Machine-learning estimates, not calculations

{"compound": "monoclinic HfO2", "system": "In_Hf substitutional defect paired with one C atom in an interstitial position at nearest-neighbour distance", "method": "surrogate HSE06", "remark": "shallow levels aren't counted", "distance of the +3/0 level below the conduction band [eV]": 2.56}